These calculated values have been blurred a little, so none is exact

{"formula": "4H-SiC", "case": "Si-site Ge next to a C monovacancy (Ge_Si–V_C)", "xc": "approximate DFT-HSE06", "(−1/−2) thermodynamic transition level above the valence band edge [eV]": 1.82}
{"formula": "α-Al2O3", "case": "Al-site Ca next to Al-site Zr (Ca_Al–Zr_Al)", "xc": "approximate DFT-HSE06", "(0/−1) thermodynamic transition level above the valence band edge [eV]": 6.32}